Within ML-r2SCAN+rVV10, Hg$_3$AsSe$_4$I (2L) (remark: this method failed a lab check) is found to have an ideal work of separation of 0.314 J/m².
Within ML-r2SCAN+rVV10, bilayer HfNI (remark: this method failed a lab check) is found to have an ideal work of separation of 0.277 J/m².
Al$_2$Ge$_2$O$_5$(OH)$_4$ (2L) was studied in ML-r2SCAN+rVV10 (remark: this method failed a lab check), where its ideal work of separation equals 0.402 J/m².
NiGa$_2$Se$_4$ (2L) was studied in ML-r2SCAN+rVV10 (remark: this method failed a lab check), where its ideal work of separation equals 0.272 J/m².
Within ML-r2SCAN+rVV10, Cd$_3$Si$_4$O$_{10}$(OH)$_2$ (2L) (remark: this method failed a lab check) is found to have an ideal work of separation of 0.309 J/m².
ICl$_2$ (2L) was studied in ML-r2SCAN+rVV10 (remark: this method failed a lab check), where its ideal work of separation equals 0.219 J/m².
Within ML-r2SCAN+rVV10, Mn$_2$SbS$_2$ (2L) (remark: this method failed a lab check) is found to have an ideal work of separation of 0.458 J/m².
bilayer NbS2Br2 was studied in ML-r2SCAN+rVV10 (remark: this method failed a lab check), where its ideal work of separation equals 0.224 J/m².
TaTe$_2$ (2L) was studied in ML-r2SCAN+rVV10 (remark: this method failed a lab check), where its ideal work of separation equals 0.413 J/m².
Within ML-r2SCAN+rVV10, BiGeTe$_3$ (2L) (remark: this method failed a lab check) is found to have an ideal work of separation of 0.291 J/m².
YI$_3$ (2L) was studied in ML-r2SCAN+rVV10 (remark: this method failed a lab check), where its ideal work of separation equals 0.171 J/m².
bilayer ThS2 was studied in ML-r2SCAN+rVV10 (remark: this method failed a lab check), where its ideal work of separation equals 0.353 J/m².
CoPtTe$_4$ (2L) was studied in ML-r2SCAN+rVV10 (remark: this method failed a lab check), where its ideal work of separation equals 0.720 J/m².
bilayer Li2Sn(OH)6 was studied in ML-r2SCAN+rVV10 (remark: this method failed a lab check), where its ideal work of separation equals 0.463 J/m².
Within ML-r2SCAN+rVV10, bilayer AgC2S2O6F6 (remark: this method failed a lab check) is found to have an ideal work of separation of 0.157 J/m².
CuC$_3$NH$_4$I (2L) was studied in ML-r2SCAN+rVV10 (remark: this method failed a lab check), where its ideal work of separation equals 0.224 J/m².
YOBr (2L) was studied in ML-r2SCAN+rVV10 (remark: this method failed a lab check), where its ideal work of separation equals 0.242 J/m².
Within ML-r2SCAN+rVV10, (IO)$_2$SeO$_4$ (2L) (remark: this method failed a lab check) is found to have an ideal work of separation of 0.385 J/m².
bilayer Ca5S2I6 was studied in ML-r2SCAN+rVV10 (remark: this method failed a lab check), where its ideal work of separation equals 0.204 J/m².
BiCl$_3$ (2L) was studied in ML-r2SCAN+rVV10 (remark: this method failed a lab check), where its ideal work of separation equals 0.192 J/m².
Within ML-r2SCAN+rVV10, PbBi$_2$Te$_4$ (2L) (remark: this method failed a lab check) is found to have an ideal work of separation of 0.307 J/m².
Within ML-r2SCAN+rVV10, bilayer Cr3Se4 (remark: this method failed a lab check) is found to have an ideal work of separation of 0.368 J/m².
AlO(OH) (2L) was studied in ML-r2SCAN+rVV10 (remark: this method failed a lab check), where its ideal work of separation equals 0.931 J/m².
SiS$_2$ (2L) was studied in ML-r2SCAN+rVV10 (remark: this method failed a lab check), where its ideal work of separation equals 0.232 J/m².
Within ML-r2SCAN+rVV10, bilayer CoO(OH) (remark: this method failed a lab check) is found to have an ideal work of separation of 0.877 J/m².
Al$_2$PS$_2$ (2L) was studied in ML-r2SCAN+rVV10 (remark: this method failed a lab check), where its ideal work of separation equals 0.254 J/m².
Within ML-r2SCAN+rVV10, bilayer V2Te3 (remark: this method failed a lab check) is found to have an ideal work of separation of 0.343 J/m².
Within ML-r2SCAN+rVV10, bilayer KF(H2O)2 (remark: this method failed a lab check) is found to have an ideal work of separation of 0.563 J/m².
PdPb$_2$O$_2$Cl$_2$ (2L) was studied in ML-r2SCAN+rVV10 (remark: this method failed a lab check), where its ideal work of separation equals 0.414 J/m².
Hf$_2$GeTe$_4$ (2L) was studied in ML-r2SCAN+rVV10 (remark: this method failed a lab check), where its ideal work of separation equals 0.331 J/m².
Ta$_2$CSe$_2$ (2L) was studied in ML-r2SCAN+rVV10 (remark: this method failed a lab check), where its ideal work of separation equals 0.382 J/m².
bilayer CaHI was studied in ML-r2SCAN+rVV10 (remark: this method failed a lab check), where its ideal work of separation equals 0.229 J/m².